Estimates for ideal, clean interfaces

Formula, Method, Remark, Work of separation (WoS) [J/m²]
Ir (001) on rock salt-type NbN (110), ML-predicted r²SCAN+rVV10, "this method has passed no lab check, and failed one on pairs that react", 4.48